Rough figures, taken from calculations and perturbed at random.

For a system consisting of the $\mathrm{S_{N}}$-$\mathrm{H_{i}}$ complex in GaN, the approximate HSE06 binding energy (positive if they attract) (between neutral defects) is about 1.66 eV.
In approximate HSE06, the binding energy (positive if they attract) (between neutral defects) associated with the $\mathrm{Be_{Al}}$-$\mathrm{Zn_{Al}}$ complex in AlN is about 0.14 eV.
Modelling the $\mathrm{Al_{Si}}$-$\mathrm{Al_{Si}}$ complex in α-quartz SiO$_{2}$ with approximate HSE06, one finds that the binding energy (positive if they attract) (between neutral defects) is about 0.7 eV.
Density functional theory with approximate HSE06 puts the binding energy (positive if they attract) (between neutral defects) for the $\mathrm{Re_{W}}$-$\mathrm{Vac_{Se}}$ complex in 2H-WSe$_{2}$ (remark: the donor level of Re_W is probably too deep) at about 0.7 eV.
